Estimates, from a fitted model

Columns: ML-estimated bandgap [electron volts]; ML-estimated formation enthalpy [eV per atom]; ML-estimated volume per atom [Å³]; ML-estimated Debye temperature [K]
Tl3V0.9Fe0.1S4, 1.61 -0.59 26.5 150
K2Pd0.8Fe0.2Se10, 1.41 -0.42 28.2 160
As1 O8 Se2 Y1, 4.78 -1.8 13.69 350
P4 S16 Sr3 Tb2, 3.16 -1.3 23.6 260
Cs1 In3 S5, 2.58 -0.9 26.9 200
EuMn2Sb0.08As1.92, 0.73 -0.8 22.9 260
Ba1.812H2.618Br0.8Cl0.2 (P-3m1), 3.07 -1.2 21.9 230
Be2SiGeP4, 1.85 -0.42 16.95 590
Nd2S0.9W0.1O2, 3.42 -3.5 18.23 360
Al0.1In0.9P0.9As0.1, 1.48 -0.38 25.1 300
Zn0.2Mg0.8WO4, 4.08 -2.5 11.00 430
Bi2 Br2 Ca6 O12 Pt1, 2.28 -2.2 15.56 310
Zn0.99Cu0.01O, 3.25 -1.8 12.01 420
Cd1 Rb1 Sb1 Se3, 1.75 -0.71 30.8 150
Mg1 Se9 Sr3 Ta2 (P-3m1), 1.27 -1.5 25.8 210
Al0.17Ga1.83O3 (R-3c), 5.32 -2.4 9.81 620